Surrogate-model predictions

estimated hybrid DFT (HSE06) predicts that a substitutional Cl impurity complexed with a vanadium interstitial defect in Ge (remark: shallow levels aren't counted) has a (2+/+) double donor level above the valence band of 0.14 eV.
surrogate HSE06 gives a N_O substitution paired with Re replacing a La atom in A-type La2O3 (remark: shallow levels aren't counted) an energy of the -2/-3 transition above the valence band top of 4.83 eV.
surrogate HSE06 predicts that the nearest-neighbour pair of Y substituting for In and a single Fe atom replacing In in cubic In2O3 (remark: shallow levels aren't counted) has a thermodynamic charge transition level (+1/0) from the valence band of 0.57 eV.
estimated HSE06 predicts that Ge on Si's site next to Li on Si's site in β-Si3N4 (remark: shallow levels aren't counted) has a thermodynamic -3/-5 level above the valence band of 5.74 eV.
ML-predicted HSE06 gives a single N interstitial directly beside the Cu-on-Hf substitution in monoclinic HfO2 (remark: shallow levels aren't counted) a +3/+2 level relative to the VBM of 0.45 eV.
ML-estimated HSE06 predicts that a Sc_Si substitution next to a Co interstitial in 4H-SiC (remark: shallow levels aren't counted) has a +1/0 level, VBM-referenced of 1.2 eV.
surrogate HSE06 predicts that the Si_O-Mn_i pair in α-Al2O3 [R-3c] (remark: shallow levels aren't counted) has a transition level above valence band (-2/-3) of 7.99 eV.
ML-predicted HSE06 gives As on In's site next to Cd on In's site in zinc-blende InP (remark: shallow levels aren't counted) a ε(+1/0) above the valence band maximum of 0.9 eV.